Task: estimate the ML-DFT (r2SCAN) result for LaScPd2BiSb in P-4m2, no. 115.
Answer: zero point energy 22.9 meV/atom

Task: estimate the ML-r2SCAN+U result for SrCu3Fe2Sb2O12 in Pn-3.
Answer: zero point energy 66.0 meV/atom

Q: What does ML-r2SCAN+rVV10 give for Na2Tl2In2ReI10 in P21/c, no. 14?
A: The zero point energy is 14.1 meV/atom.

Task: estimate the ML-r2SCAN+rVV10 result for BaNa3GeAs3 in C2/c, no. 15.
Answer: zero point energy 25.4 meV/atom